Learned estimates of DFT results for known or invented materials (not first-principles results):

According to ML-DFT-r2SCAN, Ba$_4$P$_2$O [P2$_1$] has an electron effective mass of 0.49 m0. According to ML-DFT-r2SCAN, Rb$_2$TiO$_3$ [Cmcm] has an electron effective mass of 1.65 m0. At the ML-HSE06 with spin-orbit coupling where it matters, over all directions level, Tl$_6$C$_2$SeO$_9$ [P$\bar{1}$] shows an electron effective mass of 0.72 m0. At the ML-DFT-r2SCAN level, K$_3$Rb$_3$Fe$_2$O$_6$ [P1] shows an electron effective mass of 0.56 m0. At the ML-r2SCAN+rVV10 level, AlGa$_2$Si$_3$Se$_3$S$_6$ [P1] shows an electron effective mass of 0.77 m0. According to ML-r2SCAN+U, BiFe2CrO6 [R3] has an electron effective mass of 4.8 m0. At the ML-r2SCAN+rVV10 level, RbLuHgSe$_3$ [Cmcm] shows an electron effective mass of 0.241 m0. According to ML-r2SCAN+rVV10, Cd$_3$In$_2$S$_6$ [R3] has an electron effective mass of 0.212 m0. At the ML-r2SCAN+rVV10 level, Li$_3$VSe$_2$Te$_2$ [Cmm2] shows an electron effective mass of 2.8 m0. According to ML-DFT-r2SCAN, KSrBe$_2$(BO$_3$)$_2$F [C2/m] has an electron effective mass of 0.58 m0. According to ML-DFT-r2SCAN, ScGa$_{15}$N$_{16}$ [I$\bar{4}$3m] has an electron effective mass of 0.207 m0. At the ML-DFT-r2SCAN level, NaGaO$_2$ [I$\bar{4}$2d] shows an electron effective mass of 0.39 m0.